an InAs/Ga0.4375Al0.5625Sb heterostructure grown on GaSb(110) was studied in ML-HSE06+SOC (remark: this method failed a lab check), where its electron barrier from the first layer into the second equals 1.4 eV.
V2W3Mo4 [No. 164] was studied in ML-DFT (r2SCAN), where its shear modulus equals 122 GPa.
K3Yb(PO4)2 [Pmm2] was studied in ML-DFT (r2SCAN), where its estimated band gap equals 0.7 eV.
Oxygen substituting for iodine (O_I) in Al2PI2Br [No. 122] was studied in an ML model of the study of a defect (r2SCAN, against HSE06's band edges) (remark: further charges may be stable), where its defect's formation energy in mid-gap, under the growth that favours it equals 2.3 eV.